{"formula": "amorphous Ti49Fe35Sc16 oxynitride with 23% N", "xc": "ML-r2SCAN", "remark": "a learned potential made the glass", "energy of formation [eV per atom]": -2.24}
{"formula": "IrRh2Au", "sg": "P4/mmm", "xc": "ML-r2SCAN", "ΔHf [eV per atom]": 0.09}
{"formula": "monoclinic F6FeMo", "sg": "P2/c", "case": "(010) surface plane, from the bulk band edges", "xc": "ML-r²SCAN+U", "ionisation energy [eV]": 7.05}
{"formula": "monoclinic As3Cd2NSi2", "sg": "C2", "xc": "ML-r2SCAN", "electron effective mass m* [m0]": 0.121}